{"compound": "triclinic C12H10Cl2CsN2O4", "space_group": "P-1", "method": "ML-r2SCAN+rVV10", "hole mass [m_e]": 10}